Properties predicted by machine learning for materials that may not exist (not simulated directly).

- Pd3Mg2Os (P4/mmm), (100) surface: ML-r²SCAN surface energy 1.70 J/m2
- FeSnTi(11-21) surface (#189): ML-RPBE adsorption energy of C by RPBE 1.45 eV
- ZnHf2S4 (P-4m2): ML-r²SCAN plasma frequency 3.40 eV
- AsGaTe$_{2}$ (#122): ML-r²SCAN electronic permittivity by r2SCAN 12.8
- Bi$_{3}$LaTe$_{6}$(11-20) surface (#160): ML-r²SCAN+rVV10 ionization energy 5.01 eV
- Zn2Si2SbP3 (P2221): ML-r²SCAN electronic permittivity 10.6
- NSc (#186), point defect Si$_{N}$: ML-HSE06 (remark: further charges may be stable) transition level above valence band (0/-1) 1.97 eV
- BeGa$_{2}$Ir (#160): ML-r²SCAN shear modulus 58 GPa
- BCl$_{2}$KMg$_{2}$O$_{3}$ (#155), at T = 300 K: ML-r²SCAN isotopically pure lattice thermal conductivity 2.23 W/(m K)
- V on H-terminated diamond(110): ML-r²SCAN with HSE06 band edges (remark: this method failed a lab check) electron barrier 4.90 eV
- Ag, Sn as a dilute alloying solute: ML-r²SCAN heat of solution from its element 0.04 eV
- SrSb2SnSe4 (R-3m), temperature: 300: ML-r²SCAN+rVV10 mean lattice thermal conductivity with one isotope of each element at 300 K by the Boltzmann equation in r2SCAN 0.98 W/(m K)
- TiZn8Cu4Pt2 (P6/mmm): ML-PBEsol estimated band gap 0.00 eV
- AlHgPS (#160): ML-HSEsol electronic permittivity 7.43
- RaO (Fm-3m): ML-r²SCAN energy of formation -2.52 eV/atom
- Au$_{28}$Cu$_{7}$Ge$_{4}$IrPt$_{4}$ (#119): ML-r²SCAN plasma frequency 4.26 eV
- Y4PtIn3 (P4/mmm): ML-HSE06 estimated band gap 0.00 eV
- Al2GeO4F2 (Pnma), Mn on Ge's site, in the growth that favours it most: ML-r²SCAN with HSE06 band edges (remark: further charges may be stable) formation energy with Fermi level in mid gap 0.80 eV
- amorphous Zr36La32B32 oxide: ML-r²SCAN+rVV10 (remark: a learned potential made the glass) density 5.06 g/cm³
- Ru(0001) on LaOBr(001) (matlockite structure): ML-r²SCAN+rVV10 with HSE06 band edges electron barrier 1.48 eV
- PbSn (#194): ML-LDA shear modulus 16.4 GPa
- Au$_{2}$Bi$_{5}$In$_{2}$Mg$_{3}$Pd$_{3}$ (#216): ML-r²SCAN estimated band gap 0.00 eV
- InAs0.75Sb0.25/In0.4375Ga0.5625Sb on InAs0.8125Sb0.1875(110): ML-HSE06 + SOC (remark: this method failed a lab check) hole barrier from the first layer into the second -0.48 eV
- Be$_{7}$HgTe$_{8}$ (#8), point defect K$_{i}$: an ML model of the study of a defect (r²SCAN+rVV10, against HSE06's band edges) (remark: further charges may be stable) defect's formation energy in mid-gap, under the growth that favours it 3.39 eV
- Ca$_{3}$CuIr$_{2}$(102) surface (#62): ML-r²SCAN work function 2.87 eV
- F8IrNiPt2 (P-62m): ML-r²SCAN energy of formation -1.39 eV/atom
- B$_{2}$CoNb$_{2}$ (#71): ML-r²SCAN shear modulus 187 GPa
- Cd$_{5}$Sr (#65): ML-r²SCAN estimated band gap 0.00 eV
- Pr$_{2}$Se$_{2}$Te (#122), temperature: 300: ML-r²SCAN+rVV10 mean lattice thermal conductivity with one isotope of each element at 300 K by the Boltzmann equation in r2SCAN 1.66 W/(m K)
- melt-quenched amorphous Ge–As–Se (24 at.% Ge, 10 at.% As and 66 at.% Se): ML-r²SCAN+rVV10 (remark: a learned potential made the glass) Young's modulus 14.4 GPa
- amorphous Hf38Nb34N28 oxynitride with 29% N: ML-r²SCAN+rVV10 (remark: a learned potential made the glass) formation energy -2.51 eV/atom
- Ac$_{6}$S$_{5}$Sc$_{9}$Se$_{10}$ (#186): ML-r²SCAN plasma frequency 2.01 eV